ML-r2SCAN predicts that Au1 Sc5 Se4(310) surface [I4/m, #87] has a WF of 3.4 eV. ML-HSE06 predicts that the (10-11) surface of SnOS [P-3] (from the bulk band edges) has an IP of 7.5 eV. ML-r2SCAN and PBEsol+U gives Ag2SiS3 [C2/m] a static dielectric constant κ of 10. ML-r2SCAN gives the (310) surface of Fe3P2 [P4/mbm] a surface formation energy of 1.3 J/m^2. ML-HSE06 predicts that Br4 Gd1 Li1(112) surface [I4_1/a, #88] (from the bulk band edges) has an IP of 8.2 eV. ML-r2SCAN+rVV10 gives Ta0.6Hf0.29Al0.11O2.245 glass (remark: a learned potential made the glass) a formation energy relative to the pure elements of -3.2 eV atom⁻¹. an ML model of a dielectric-dependent hybrid + spin-orbit coupling predicts that the PbTi0.75Hf0.25O3/BaTiO3 interface, (001) orientation, at the in-plane lattice constant of SrHfO3 (remark: this method failed a lab check) has a conduction band offset ΔE_c (positive if lower in PbHf0.25Ti0.75O3) of 0.0 eV. ML-r2SCAN gives the dilute limit of Ni doping in Ir [Fm-3m, #225] an enthalpy of dissolution of the solute from its elemental form of 0.2 eV. ML-r2SCAN with HSE06 band edges gives the point defect Cl_O in O3 Sn1 Zn1 [R3c, #161] (remark: further charges may be stable) a charge-state transition level (+/0) referenced to the VBM of 3.1 eV. ML-HSE06 gives ordered Na0.5Li0.5YbF4 [Cmcm, #63] an optical dielectric constant of 2.1. ML-r2SCAN predicts that Pd6 Pt1 Ti2 [C2/m, #12] has a shear modulus of elasticity of 71 GPa. ML-RPBE gives O6 Sr1 Y4(023) surface [Cmcm, #63] a RPBE ΔE_ads(*N) of -1.2 eV. ML-r2SCAN gives Si0.68Sc0.27Ti0.05O1.865 glass (remark: a learned potential made the glass) an energy of formation (E_form) of -3.1 eV atom⁻¹. ML-r2SCAN gives CuNiSn2Pd2Au2 [Pmm2] an enthalpy of formation of -0.2 eV atom⁻¹. ML-r2SCAN+rVV10 predicts that C6H8AgIN2 [P-1, #2] has a conduction-band effective mass of 4 mₑ. ML-r2SCAN+rVV10 with HSE06 band edges gives a film of tetragonal BaMoO4 (112) on orthorhombic Si2CN4 (100) a valence band offset ΔE_v (positive if lower in Si2CN4) of -1.8 eV. ML-r2SCAN+rVV10 predicts that the (110) surface of BaNa2ThSb2P14 [I41/amd] (from the bulk band edges) has an IP of 4.7 eV. ML-r2SCAN+rVV10 predicts that Ag2 Bi1 Li1 S6 [P-1, #2] has an enthalpy of formation of -0.3 eV atom⁻¹. ML-r2SCAN gives F4 O2 Rb2 W1 [Cm, #8] an optical dielectric constant of 2.4. ML-r2SCAN gives UTe2OsO8 [Cc] a predicted VBM–CBM gap of 0.4 eV. ML-r2SCAN gives amorphous As75Al17Mo8 oxynitride with 71% N (remark: a learned potential made the glass) a zero-frequency dielectric constant of 13. an ML model of a dielectric-dependent hybrid + spin-orbit coupling gives the β-Ga0.5Al1.5O3/β-Al0.5In0.25Ga1.25O3 interface, (−201) orientation, at the in-plane lattice constant of β-AlIn0.25Ga0.75O3 (remark: this method failed a lab check) a conduction band offset ΔE_c (positive if lower in β-Al1.5Ga0.5O3) of -0.9 eV. ML-r2SCAN gives Ca1 Cu2 In1 Ni6 Pd6 [Immm, #71] a plasma energy ħω_p of 3.8 eV. ML-r2SCAN gives Au1 Pr4 Te3 [I4/mmm, #139] a shear modulus of elasticity of 26 GPa. ML-r2SCAN+rVV10 predicts that cubic NiAl (110) on top of cubic Cu (100) (remark: this method failed a lab check) has an interface separation energy of 3.3 J/m^2. ML-r2SCAN predicts that a neutral As vacancy in Sc5CuGeAs5 [Pmn21] (As-rich) has an E_form of 2.2 eV. ML-r2SCAN predicts that Ga1 Nb1 O4(001) surface [C2/m, #12] has a H adsorption energy (r2SCAN) of 0.6 eV. ML-r2SCAN+U gives B6 Bi1 In1 O18 Sr6 [R-3, #148] (remark: without LO-TO splitting) a highest-frequency Γ mode without LO–TO splitting of 1335 1/cm. ML-r2SCAN gives HfAl4S7O [Cmmm] a static dielectric constant κ of 15. ML-r2SCAN+rVV10 gives Cl7 Dy2 Rb1 [Pnma, #62] (at 300 K) a lattice thermal conductivity κ_l in the absence of isotopic disorder of 0.6 W m-1 K-1. ML-r2SCAN+rVV10 predicts that ordered GeS0.2Te0.8 [I4mm, #107] has an enthalpy of formation of 0.0 eV atom⁻¹. ML-r2SCAN with HSE06 band edges gives ScGe/Ge (110) (remark: this method failed a lab check) an electron injection barrier of 0.5 eV.